Machine-learning estimates, not calculations

When the interface between Zr(0001) and NaTaO₃(120) is calculated with ML-estimated r2SCAN+rVV10 (remark: this method failed a lab check: a work of adhesion's change between two substrates), the work of separation is 2.27 J/m².
We ran ML-estimated r2SCAN+rVV10 on the interface between Mo(110) and Li₂SiO₃(100) (remark: this method failed a lab check: a work of adhesion's change between two substrates) and found that its work of separation is 0.7 J/m².
We ran ML-estimated r2SCAN+rVV10 on the cubic NaCl(100)/TiO₂(112) [I4₁/amd] interface and found that its work of separation is 0.51 J/m².
When Fddd RuGa2(111) on F-43m BeS(110) is calculated with ML-estimated r2SCAN+rVV10, the work of separation is 0.78 J/m².